Task: estimate the ML-r2SCAN meta-GGA result for Mg3V4SbRu3 (space group Fmmm, No. 69).
Answer: slope of ln(magnetic moment) vs. ln(volume) 3.18

Q: What does ML-r2SCAN+rVV10 with HSE06 band edges give for a boron carbide (010) [Cm]/HgCdTe2 (001) [P-4m2] [zincblende (100)] heterostructure?
A: The CBO (B4C − HgCdTe2) is 2.45 eV.

Q: What does ML-r2SCAN meta-GGA give for PaFeAl (space group P-62m)?
A: The average imaginary part of the interband relative permittivity (800–2500 nm) is 47.6.

Q: What does ML-r2SCAN meta-GGA give for Ba6MnZn (space group I4/mmm, No. 139)?
A: The slope of ln(magnetic moment) vs. ln(volume) is 0.25.